Estimates, from a fitted model

Columns: ML-estimated volume per atom [Å³]; ML-estimated bulk modulus K [GPa]
F8K7NbTe2: 22.6, 25.4
PbZn0.283Nb0.4819Ir0.085Ti0.15O3: 13.27, 100
AsNiO5 [P-1]: 12.22, 54
barium cerium osmium oxide Ba3CeOs2O9: 14.66, 132
C7F3I2N2: 17.16, 9.1
Ce5Ge3I: 28.1, 56
MgH8C3Br2O6 [P2_12_12_1]: 11.90, 14.9
Au2Br12C4MgN8: 25.0, 10.4
cerium ruthenium chloride Ce5Ru2Cl9: 27.2, 34.5
zinc bismuth sulfide ZnBi2S2: 25.3, 45.9
Eu-Be-Bi compound Eu21Be4Bi18: 33.1, 37.4
Cd3Mo4O24Sb6: 14.66, 51
AgFeO12P4: 12.72, 67
neodymium scandium aluminum oxide Nd0.1Sc0.9AlO3: 9.66, 218
CuH5O6P2V2Zn: 10.30, 74
Y-In-Cu compound YInCu4: 15.48, 109